Estimates, from a fitted model

# ML-estimated bulk modulus B [GPa]; ML-estimated characteristic Debye temperature [K]
K<sub>3</sub>In<sub>6</sub>BSe<sub>12</sub>: 20.2, 160
LiGeB<sub>6</sub>: 141, 950
Ca<sub>11</sub>Fe<sub>6</sub>Te<sub>2</sub>As<sub>6</sub>P<sub>4</sub>: 58, 300
Yb3Si2: 62, 230
Lu<sub>2</sub>Al<sub>4</sub>O<sub>9</sub>: 193, 630
RbBaF<sub>3</sub>: 38.0, 240
ErPdO<sub>2</sub>: 156, 330
F-43m ErOCd: 103, 290
Ga<sub>1.5</sub>Cr<sub>0.5</sub>O<sub>3</sub>: 203, 580
YPt<sub>4</sub>Ga: 190, 260
Ni3.04Al0.748Ga0.132Ta0.08: 184, 460
FePbIO<sub>2</sub>: 45.0, 180
ScHfO3: 186, 470
Pa-3 CP2O7: 39.8, 470
Pt<sub>0.95</sub>Rh<sub>0.05</sub>: 285, 240
Hf3Pt2N: 231, 270
NSi: 87, 670
TlPb0.85Ca0.15I3: 15.4, 100
B<sub>2</sub>S<sub>7</sub>: 12.5, 240